# Estimates from a network trained on simulations for known or invented materials

Formula, Space group, Theory, Resistivity at 300 K [μΩ cm]
tetragonal Ta₉W intermetallic, #83, ML-r²SCAN, 17
tetragonal VNi₃ intermetallic, #139, ML-r²SCAN, 13